Estimated by a model fitted to DFT

PdAs2(111)/ZnTe(111)B; ML-predicted r²SCAN+rVV10 (remark: this method failed a lab check: work of separation); work of separation 1.2 J/m²
NdCd(111)/NaI(100); ML-predicted r²SCAN+rVV10 (remark: this method failed a lab check: work of separation); work of separation 0.4 J/m²
Ca(001) on Ga2O3(010) (β-gallia structure); ML-predicted r²SCAN+rVV10 (remark: this method failed a lab check: a work of adhesion's change between two substrates); work of separation 3.1 J/m²
P21/m HfTe3(001) on Pmn21 Cu2MgSiS4(010); ML-predicted r²SCAN+rVV10 (remark: this method failed a lab check: work of separation); work of separation 0.3 J/m²
Ti5Si3(0001)/KPrO2(0001); ML-predicted r²SCAN+rVV10 (remark: this method failed a lab check: work of separation); work of separation 0.9 J/m²
YCu5(10-10)/NaCl(100); ML-predicted r²SCAN+rVV10 (remark: this method failed a lab check: work of separation); work of separation 0.6 J/m²
Y5Ge3(0001)/Al(111); ML-predicted r²SCAN+rVV10; work of separation 2 J/m²
Pm-3n Nb3Au(110) on R-3m SrSn2As2(0001); ML-predicted r²SCAN+rVV10; work of separation 2.3 J/m²
Pm-3m LaZn(100) on Fm-3m ZrB12(111); ML-predicted r²SCAN+rVV10; work of separation 4.2 J/m²
Fm-3m Cu(100) on I4/mmm Li2CN2(101); ML-predicted r²SCAN+rVV10 (remark: this method failed a lab check: work of separation); work of separation 0.6 J/m²
Ce(111)–Si-ended V3Si(111) (A15 structure) interface; ML-predicted r²SCAN+rVV10 (remark: this method has passed no lab check, and failed one on pairs that react); work of separation 3.2 J/m²
Zr(10-10)/Nb3Sn(100); ML-predicted r²SCAN+rVV10; work of separation 4.1 J/m²
ScRh3(110)/TiAl3(001); ML-predicted r²SCAN+rVV10; work of separation 4.8 J/m²
MgAg(110)/CrB4(001); ML-predicted r²SCAN+rVV10; work of separation 2.6 J/m²
Fd-3m YPt2(111) on P63/mmc CaIn2P2(0001); ML-predicted r²SCAN+rVV10 (remark: this method failed a lab check: work of separation); work of separation 2.5 J/m²
CoPt(001)/PbZrO3(001); ML-predicted r²SCAN+rVV10 (remark: this method failed a lab check: work of separation); work of separation 1.4 J/m²
P63/mmc Zr2InN(0001) on Cm AlGa3N4(010) [wurtzite (11-20)]; ML-predicted r²SCAN+rVV10 (remark: this method failed a lab check: work of separation); work of separation 3.4 J/m²
MoSi2(101)/CaMg2Bi2(0001); ML-predicted r²SCAN+rVV10 (remark: this method failed a lab check: work of separation); work of separation 1.5 J/m²
TaO2(100)/ZnSnSb2(110); ML-predicted r²SCAN+rVV10 (remark: this method failed a lab check: work of separation); work of separation 0.6 J/m²
TiW(110) [bcc (110)]/InSb(100); ML-predicted r²SCAN+rVV10 (remark: this method failed a lab check: work of separation); work of separation 2.3 J/m²
FeAl3Si2(001)/As2Se3(010); ML-predicted r²SCAN+rVV10 (remark: this method failed a lab check: work of separation); work of separation 1.2 J/m²
NiB(110)/Ni2B(101); ML-predicted r²SCAN+rVV10; work of separation 4.2 J/m²
Pt3Te4(0001)/TeO2(110); ML-predicted r²SCAN+rVV10 (remark: this method failed a lab check: work of separation); work of separation 0.2 J/m²
P-3m1 SrMg2N2(0001) on P21/m V2O5(001); ML-predicted r²SCAN+rVV10; work of separation 1.3 J/m²
NiSi(001)/BaTiF6(10-10); ML-predicted r²SCAN+rVV10 (remark: this method failed a lab check: work of separation); work of separation 0.4 J/m²
Au(111) on N-ended Ta2N(0001) (ε-Fe2N structure); ML-predicted r²SCAN+rVV10 (remark: this method has passed no lab check, and failed one on pairs that react); work of separation 1.3 J/m²
Pm-3m YAg(110) on Fd-3m YNi2(110); ML-predicted r²SCAN+rVV10; work of separation 3.1 J/m²
P2/c NiWO4(120) on P-3m1 Ba5Nb4O15(0001); ML-predicted r²SCAN+rVV10; work of separation 1.1 J/m²
SrAgP(10-10)/MoO3(100); ML-predicted r²SCAN+rVV10; work of separation 0.7 J/m²
Er(0001)/MgAu(110); ML-predicted r²SCAN+rVV10; work of separation 2.4 J/m²
La2BiO2(101)/Fe4N(100); ML-predicted r²SCAN+rVV10; work of separation 2.1 J/m²
Pm-3m ScPd3(110) on Ibam Ti6Ge5(011); ML-predicted r²SCAN+rVV10; work of separation 3.7 J/m²